These calculated values have been blurred a little, so none is exact

InP, Sb interstitial carrying total charge +1, zinc-blende / approximate r2SCAN / migration barrier (in all three dimensions) 1.17 eV
GeO2 [P3121], Cr(i) [+2], α-quartz, unpaired electrons: 4 / approximate r2SCAN / rate-limiting migration barrier (along [0 0 1]) 0.32 eV
ZnS [F-43m], Mg migration by the interstitial mechanism, zinc-blende, charge +2 / approximate r2SCAN / migration barrier (in all three dimensions) 1.34 eV
BAs [F-43m], Pd migration by the interstitial mechanism, zinc-blende, charge 0 / approximate r2SCAN / long-range migration barrier (in all three dimensions) 1.4 eV
SiC, +1 state of Cu atom at an interstitial site, 3C / approximate HSE06 / migration enthalpy (in all three dimensions) 1.51 eV
wurtzite ZnO, interstitial H in the +1 charge state / approximate r2SCAN / migration barrier (in all three dimensions) 0.52 eV
HfSiO4 [I41/amd], interstitial Sn, q = +4, zircon-type / approximate HSE06 / hopping barrier for long-range diffusion (along [0 0 1]) 1.47 eV